* orthorhombic Ag1 Np1 S4 Sb1 (Imma): ML-r2SCAN+rVV10 distance to the next valence band of its spin 0.053 eV
* orthorhombic Ca1 In3 Ir1 (Pnma): ML-DFT-r2SCAN states at the Fermi level 0.463 per eV per atom
* cubic Ag1 Bi5 O8 (F-43m): ML-r2SCAN+rVV10 and r2SCAN largest longitudinal d 6.5 pC/N
* rhombohedral Ag1 Cu1 Ir1 Pt1 (R3m): ML-DFT-r2SCAN formation energy with spin-orbit coupling 0.01 eV/atom
* orthorhombic F3 Ga1 (Cmcm), vacant fluorine site: ML-DFT-HSE06 (remark: further charges may be stable) transition level below conduction band (+1/0) 2.06 eV
* a-Si21.8B10.5Zr2.8O64.9: ML-r2SCAN+rVV10 (remark: a learned potential made the glass) mean bond length 1.597 Å
* Mg2PtTi (P4/mmm): ML-DFT-r2SCAN interband ε2 (1.25 eV) 35.8
* rhombohedral Ca1 O3 Ti1 (R-3): ML-DFT-r2SCAN highest longitudinal phonon frequency at gamma 742 cm-1
* cubic Be3 Mg2 Sc10 Se20 (Fd-3m), at T = 300 K: ML-r2SCAN+rVV10 tunnelling percent of conductivity 7.7
* orthorhombic Co1 Ge1 Sn1 (Pnma): ML-DFT-r2SCAN size of the spin polarisation at Fermi level 1.7 %
* MnCo5Ge3 (P63/mcm): ML-DFT-r2SCAN magnetic moment 0.669 μB/atom
* tetragonal Ca21 Pd4 Pt1 (P42/mnm): ML-DFT-r2SCAN interband ε2 (5 eV) 2.67
* P41212 SiO2(101)/R-3m Sr3P2O8(0001) junction: ML-r2SCAN+rVV10 interface dipole 3.25 eV
* tetragonal Ga11 Mg6 Ni11 Ru3 (I4mm): ML-DFT-r2SCAN lead of parallel spins over the best other order 0 meV per magnetic atom
* rhombohedral Ag1 Au2 Cu4 In1 Sr2 (R3m): ML-DFT-r2SCAN daylight through a 10 nm film 43.7 %
* tetragonal Cu1 P2 (I4/mcm): ML-DFT-r2SCAN sunlight absorbed by an opaque piece 51.3 %